# Values estimated by a neural network for materials that may not exist (not simulated directly)

We ran ML-r2SCAN+rVV10 on the TiN(001)/BeAl₂O₄(100) interface (remark: this method failed a lab check) and found that its work of separation is 1.34 J/m².

We ran ML-r2SCAN+rVV10 on the Ga(010)/baddeleyite-type HfO₂(111) interface (remark: this method failed a lab check) and found that its work of separation is 0.78 J/m².

We ran ML-r2SCAN+rVV10 on Au(001) on Mo-ended Mo2B(001) (CuAl2 structure) (remark: this method failed a lab check) and found that its work of separation is 3.93 J/m².

We ran ML-r2SCAN+rVV10 on the CuZn(110)/Ga-ended Ti₂GaC(0001) interface (remark: this method failed a lab check) and found that its work of separation is 2.66 J/m².